| Compound | Space group | Method | Debye characteristic temperature [K] |
|---|---|---|---|
| rhombohedral TeHf₄Se₈ | R3̄m | ML-r²SCAN | 187 |
| monoclinic BaMoO₄ | P2₁/m | ML-r²SCAN | 233 |
| monoclinic BeZn₃Co₆O₁₆ | C2 | ML-r²SCAN+U | 539 |
| Ba2Mg3Nb | R-3m | ML-r²SCAN | 198 |
| Mg6PdZr2 | P-62m | ML-r²SCAN | 347 |
| trigonal Ir₃N₂ | P3̄m1 | ML-r²SCAN | 416 |
| Y2PtB10 | Pbam | ML-r²SCAN | 658 |
| triclinic Y₆PtI₁₀ | P1̄ | ML-r²SCAN+rVV10 | 163 |